Learned estimates of DFT results for materials that may not exist (not first-principles results)

BaSr4Te5 (I4/mmm) by ML-r2SCAN+rVV10 and r2SCAN -> hole Frohlich coupling 1.79
S$_{4}$TaTl$_{3}$ (I$\bar{4}$3m) by ML-r2SCAN+rVV10 and r2SCAN -> hole Frohlich coupling 2.83
Ag$_{2}$S$_{2}$Se$_{2}$SnSr (Cm) by ML-DFT-r2SCAN -> hole Frohlich coupling 1.46
Sr$_{3}$SiO$_{5}$ (tristrontium silicate) (P$\bar{4}$3m) by ML-DFT-r2SCAN -> hole Frohlich coupling 7.6
BRb$_{3}$Se$_{3}$ (P2$_{1}$/c) by ML-r2SCAN+rVV10 and r2SCAN -> hole Frohlich coupling 7.3
LaWN$_{3}$ (lanthanum tungsten nitride) (Ama2) by ML-DFT-r2SCAN -> hole Frohlich coupling 1.77
O$_{5}$WZr (P2$_{1}$/c) by ML-r2SCAN+rVV10 and r2SCAN -> hole Frohlich coupling 4.4
Ca$_{2}$SSe (I$\bar{4}$2d) by ML-r2SCAN+rVV10 and r2SCAN -> hole Frohlich coupling 2.66
BaNd$_{2}$O$_{4}$ (Pnma) by ML-DFT-r2SCAN -> hole Frohlich coupling 5.5
Na$_{2}$CN$_{2}$ (disodium cyanamide) (I4/mmm) by ML-DFT-r2SCAN -> hole Frohlich coupling 5.7
CsDy$_{2}$HfRbS$_{8}$Sn (P2$_{1}$/c) by ML-r2SCAN+rVV10 and r2SCAN -> hole Frohlich coupling 3.18
Lu$_{2}$O$_{4}$Zn (Pmc2$_{1}$) by ML-r2SCAN+rVV10 and r2SCAN -> hole Frohlich coupling 4.5
Ca$_{2}$CdMg$_{3}$NiS$_{7}$ (R3m) by ML-DFT-r2SCAN -> hole Frohlich coupling 2.67
As$_{2}$Mg$_{5}$Si (P2$_{1}$2$_{1}$2) by ML-r2SCAN+rVV10 and r2SCAN -> hole Frohlich coupling 0.65
AtC$_{2}$LaO$_{3}$S$_{3}$ (I4$_{1}$/amd) by ML-DFT-r2SCAN -> hole Frohlich coupling 4.7
GeBr$_{2}$ (germanium dibromide) (P$\bar{3}$m1) by ML-r2SCAN+rVV10 and r2SCAN -> hole Frohlich coupling 5.0
AgS$_{5}$SbSn (C2/c) by ML-DFT-r2SCAN -> hole Frohlich coupling 1.09
CaCuP2O7 (Imma) by ML-DFT-r2SCAN -> hole Frohlich coupling 7.6
Li6Sc2CuAuS8 (P2) by ML-DFT-r2SCAN -> hole Frohlich coupling 2.12
orthorhombic TlCeSe2 (Pmm2) by ML-r2SCAN+rVV10 and r2SCAN -> hole Frohlich coupling 5.6
HfMnN$_{3}$Sr (P2$_{1}$/m) by ML-DFT-r2SCAN -> hole Frohlich coupling 1.85
AlSb$_{3}$Sr$_{3}$ (Cmce) by ML-r2SCAN+rVV10 and r2SCAN -> hole Frohlich coupling 0.92
Al$_{2}$CsF$_{7}$ (Imm2) by ML-DFT-r2SCAN -> hole Frohlich coupling 20.3
Bi$_{4}$O$_{11}$Sb$_{2}$ (Cm) by ML-DFT-r2SCAN -> hole Frohlich coupling 5.7